formula, space group, system, theory, result
Ga₂H₁₀SeO₁₁, "P4₂/mmc, tetragonal", at 300 K, ML-r²SCAN+rVV10, lattice contribution to thermal conductivity in the isotopically pure limit 3.20 W/m·K
Ba₂SrPaTa₅O₁₈, "P321, trigonal", at 300 K, ML-r²SCAN+U, lattice contribution to thermal conductivity in the isotopically pure limit 2.07 W/m·K
Ca3IrO6, P21/c, at 300 K, ML-r2SCAN, lattice contribution to thermal conductivity in the isotopically pure limit 3.00 W/m·K
GaSiPo₂Ge₂Se₃, "P6₃22, hexagonal", -, ML-r2SCAN, direction-averaged phonon thermal conductivity of the isotopically pure crystal at 300 K from the Boltzmann transport equation with r2SCAN 2.46 W/m·K
Sr₃CrO₆, "R3̄, rhombohedral", -, ML-r2SCAN, direction-averaged phonon thermal conductivity of the isotopically pure crystal at 300 K from the Boltzmann transport equation with r2SCAN 4.0 W/m·K
Ag₂In₂Te₃S, "C2, monoclinic", at 300 K, ML-r²SCAN+rVV10, lattice contribution to thermal conductivity in the isotopically pure limit 0.84 W/m·K
Ca₃Al₂As₄, "Pnnm, orthorhombic", at 300 K, ML-r²SCAN+rVV10, lattice contribution to thermal conductivity in the isotopically pure limit 3.8 W/m·K
RbErZnTe₃, "Cmcm, orthorhombic", at 300 K, ML-r²SCAN+rVV10, lattice contribution to thermal conductivity in the isotopically pure limit 1.16 W/m·K